Output of a DFT surrogate for real and hypothetical materials

Within ML-r2SCAN + SOC, Ba4Bi2PtSb2 (C2/m) is found to have a valence spin splitting of 0.00 meV.
B7H2KO12 (C2/c) was studied in ML-r2SCAN + SOC, where its valence spin splitting equals 0.00 meV.
Within ML-r2SCAN + SOC, K2O5SiTi (R-3m) is found to have a valence spin splitting of 0.00 meV.
Cs4Mo8O32Tl3Y (P1) was studied in ML-r2SCAN + SOC, where its valence spin splitting equals 3.19 meV.
I5NaTl4 (Immm) was studied in ML-r2SCAN + SOC, where its valence spin splitting equals 0.00 meV.
Ag2S4SiSr (I222) was studied in ML-r2SCAN + SOC, where its valence spin splitting equals 0.00 meV.
Within ML-r2SCAN + SOC, Sc2Hf2O5Te2 (I4/mmm) is found to have a valence spin splitting of 0.00 meV.
Within ML-r2SCAN + SOC, C20H20Br4Cl2N4 (P-1) is found to have a valence spin splitting of 0.00 meV.
FHfKS2 (P21/m) was studied in ML-r2SCAN + SOC, where its valence spin splitting equals 0.00 meV.
Within ML-r2SCAN + SOC, F9KS2 (P-1) is found to have a valence spin splitting of 0.00 meV.
Within ML-r2SCAN + SOC, Na2O7Sc2 (Cm) is found to have a valence spin splitting of 0.08 meV.
Within ML-r2SCAN + SOC, C30H30ClTaAl6S (P1) is found to have a valence spin splitting of 2.78 meV.